## monoclinic La<sub>4</sub>Sc<sub>2</sub>O<sub>9</sub> (space group P2<sub>1</sub>/c, monoclinic)
ML-r²SCAN results
hole mass: 7.2 mₑ

## amorphous W<sub>13.8</sub>Al<sub>13.2</sub>Zn<sub>5.9</sub>O<sub>67.1</sub>
ML-r2SCAN+rVV10 results
remark: a learned potential made the glass
Young's modulus of elasticity: 62 GPa

## triclinic FrTaSiS<sub>5</sub> (space group P-1, triclinic), at 300 K
ML-r2SCAN+rVV10 results
k<sub>L</sub> (no isotope scattering): 1.43 W/(m K)

## BiAl2S4 (space group Fd-3m)
ML-r²SCAN results
predicted bandgap energy: 0.00 eV

## C16H14I2N2 (space group P21/c)
ML-r2SCAN+rVV10 results
bulk modulus B: 11.1 GPa

## amorphous GaAlAgSb (atomic ratio Ga:Al:Ag:Sb = 72:7:6:15)
ML-r2SCAN+rVV10 results
remark: a learned potential made the glass
mass density ρ<sub>m</sub>: 5.90 g/cm3

## cubic TiC(100) on a monoclinic As<sub>2</sub>Se<sub>3</sub>(010) substrate
ML-r2SCAN+rVV10 with HSE06 band edges results
remark: this method failed a lab check
electron injection barrier: 0.96 eV

## orthorhombic Mg<sub>2</sub>HfO<sub>4</sub> (space group Pnma, orthorhombic)
ML-r²SCAN results
high-frequency dielectric constant ε<sub>∞</sub>: 3.50

## monoclinic CaZnTe<sub>2</sub> (space group Cm, monoclinic), Ca monovacancy (V<sub>Ca</sub>)
ML-HSE06 results
remark: further charges may be stable
charge-state transition level (0/-) referenced to the VBM: 0.64 eV

## cubic Mn<sub>16</sub>O<sub>7</sub> (space group I-43m, cubic), interstitial O (O<sub>i</sub>) diffusion, path: the easiest
ML-r2SCAN on a learned potential's paths results
migration barrier: 1.09 eV

## trigonal KLiMg<sub>11</sub>O<sub>10</sub>F<sub>4</sub> (space group P-3m1, trigonal)
ML-r²SCAN results
predicted bandgap energy: 4.87 eV

## Li(110) on SiC(110) (zinc blende structure)
ML-r2SCAN+rVV10 results
remark: this method failed a lab check
W<sub>sep</sub>: 2.29 J m-2

## amorphous Al<sub>24.5</sub>Sc<sub>12.6</sub>Ti<sub>2.4</sub>O<sub>60.5</sub>
ML-r²SCAN results
remark: a learned potential made the glass
ΔE<sub>form</sub>: -3.29 eV per atom

## amorphous Ba39Si35B26 oxide
ML-r²SCAN results
remark: a learned potential made the glass
static dielectric constant ε<sub>0</sub>: 9.1

## scheelite-structured LiYF<sub>4</sub>(112) with a Mo(110) overlayer
ML-r2SCAN+rVV10 results
remark: this method failed a lab check
W<sub>sep</sub>: 0.69 J m-2

## amorphous W<sub>17.2</sub>La<sub>12.5</sub>O<sub>70.3</sub>
ML-r²SCAN results
remark: a learned potential made the glass
static dielectric constant ε<sub>0</sub>: 14.2

## tetragonal Na<sub>2</sub>HgGeSe<sub>4</sub> (space group I-4, tetragonal)
ML-r²SCAN results
shear elastic modulus: 6.8 GPa

## orthorhombic Ba<sub>2</sub>CdIn<sub>2</sub>P<sub>4</sub> (space group Amm2, orthorhombic)
ML-r2SCAN and r2SCAN+rVV10 results
static dielectric constant ε<sub>0</sub>: 19.3

## monoclinic Gd<sub>3</sub>LuAg<sub>4</sub>Te<sub>6</sub>S<sub>2</sub> (space group Cm, monoclinic)
ML-r2SCAN+rVV10 results
heat of formation: -1.18 eV per atom

## monoclinic CaYAuTe<sub>3</sub>(001) (space group P2<sub>1</sub>/m, monoclinic)
ML-r2SCAN+rVV10 results
surface energy γ: 0.48 J m-2

## orthorhombic ScPO<sub>4</sub> (scandium phosphate) (space group Cmcm, orthorhombic), (112) slab
ML-r²SCAN results
ionization potential: 7.65 eV

## amorphous B<sub>16.5</sub>Si<sub>12.7</sub>Ga<sub>8.2</sub>O<sub>62.5</sub>
ML-r2SCAN+rVV10 results
remark: a learned potential made the glass
per-atom formation energy: -2.54 eV per atom

## amorphous Si<sub>26.4</sub>Sc<sub>10.6</sub>Y<sub>2.4</sub>O<sub>36.9</sub>N<sub>23.6</sub>
an ML model of a learned potential results
ρ<sub>mass</sub>: 3.14 g/cm3

## amorphous Ga31Te43Se26
ML-r2SCAN+D3 results
remark: a learned potential made the glass
predicted gap without tail states: 1.26 eV